Task: estimate the ML-PBEsol with spin–orbit coupling result for tetragonal Zn₅Ga₅Sn (space group P4/nbm).
Answer: ρ(300 K) 16 micro-ohm cm

Q: What does ML-r²SCAN give for BaPtGa (space group P213)?
A: The ρ(300 K) is 56 micro-ohm cm.

Task: estimate the ML-r²SCAN result for orthorhombic Hf₃NbN₄ (space group Cmmm).
Answer: ρ(300 K) 28 micro-ohm cm

Task: estimate the ML-r²SCAN result for PrRh3Si2 (space group P6/mmm).
Answer: ρ(300 K) 14 micro-ohm cm

Q: What does ML-PBEsol give for orthorhombic FeAg₅ (space group Cmmm)?
A: The ρ(300 K) is 6 micro-ohm cm.

Q: What does ML-PBEsol give for orthorhombic Ti₃BeN (space group Cmcm)?
A: The ρ(300 K) is 37 micro-ohm cm.

Q: What does ML-r²SCAN give for tetragonal BaCa₃NiB₄Ir₃ (space group P4̄2m)?
A: The ρ(300 K) is 30 micro-ohm cm.

Q: What does ML-PBEsol with spin–orbit coupling give for SrMo6Te8 (space group R-3)?
A: The ρ(300 K) is 264 micro-ohm cm.

Q: What does ML-r²SCAN give for tetragonal YPt₅Al₂ (space group P42₁2)?
A: The ρ(300 K) is 21 micro-ohm cm.

Task: estimate the ML-r²SCAN result for triclinic LaZn₉B₂As₆ (space group P1).
Answer: ρ(300 K) 90 micro-ohm cm

Task: estimate the ML-PBEsol with spin–orbit coupling result for tetragonal Ag₂VSe₄ (space group P4̄2m).
Answer: ρ(300 K) 112 micro-ohm cm

Task: estimate the ML-r²SCAN result for trigonal Sc₃Hf₂TaCo₆ (space group P3̄m1).
Answer: ρ(300 K) 15 micro-ohm cm